Machine-learning estimates, not calculations

With ML-estimated HSE06, we obtain for Be on Hf's site next to N on O's site in polar orthorhombic HfO2 a binding energy evaluated at the conduction band's bottom of -0.46 eV.